Every entry in this file is a machine-learned estimate of what the listed functional would return, not a calculated or measured result. Some random noise has been added.

Result for an interstitial Fe atom at the Al (fcc)/Si(111) interface (remark: an idealized interface), estimated r2SCAN level, interfacial dopant segregation energy: -2.7 eV.
Within estimated r2SCAN, the relaxed film-substrate work of separation for Au(111) on rock salt-type KCl(001) with 3.4 atoms/nm² of B trapped beneath the film (remark: not checked against measurements) comes to 0.1 J/m².
The estimated HSE06 data give the defect-defect binding energy for the vanadium interstitial and one Ti atom in an interstitial position on neighbouring sites in Si (Fd-3m) (remark: all defects neutral) as 1.1 eV.
Estimated HSE06 predicts the pairing energy (isolated neutral defects minus neutral pair, positive if bound) for the O monovacancy directly beside substitutional Ga on the Sr site in tetragonal SrTiO3 to be about 1.19 eV.
The predicted segregation energy (negative when the best interface site is more stable than a site inside the semiconductor) for an interface between YCu5 and Si(110) containing interstitial Ru (remark: an idealized interface), using estimated r2SCAN, is -2.6 eV.
In the estimated r2SCAN description of Re(0001) on ZrO2(-111) (baddeleyite structure) with 1.3e15 atoms/cm² of B between them (remark: not checked against measurements), the work of separation after relaxation is 0.7 J/m2.
When substitutional Mn on the Si site adjacent to the Zr_Ge substitutional defect in SiGe is treated with estimated HSE06, the pairing energy (isolated neutral defects minus neutral pair, positive if bound) is 2.1 eV.
As for the Sb_N substitutional defect next to the Te-on-O substitution in Si2N2O (Cmc21), the pairing energy (isolated neutral defects minus neutral pair, positive if bound) with estimated HSE06 comes out at about 0.2 eV.
Q: What is the estimated HSE06 neutral-state binding energy for a complex of substitutional Be on the Ge site and an extra S atom between lattice sites at nearest-neighbour separation in SiGe, ordered as zinc blende (the real alloy is random)? A: about 1.5 eV.
Using estimated HSE06, we find that the defect-defect binding energy for zinc-blende GaSb with the Ga vacancy sitting right next to N occupying one Sb site (remark: all defects neutral) is 0.4 eV.
In the case of the Ag_i defect adjacent to a single F interstitial in monoclinic HfO2 (remark: all defects neutral), the binding energy from estimated HSE06 is 4.1 eV.
The table lists the estimated r2SCAN interfacial segregation energy for Al on the Ge sublattice at an interface site in the Ca (fcc)/Ge(001) stack (remark: an idealized interface) as -0.8 eV.
Turning to Co at an interstitial site at the interface between VGe2 and SiGe(001) (remark: an idealized interface), the estimated r2SCAN segregation energy (best interface site versus semiconductor bulk, negative values favour pile-up) amounts to -2.6 eV.
Checked the estimated HSE06 attachment energy (one extra neutral interstitial joining a neutral cluster, positive if bound) for a single Mn interstitial bound to a cluster of three P substituted next to a vacancy in Ge and got 4.3 eV.
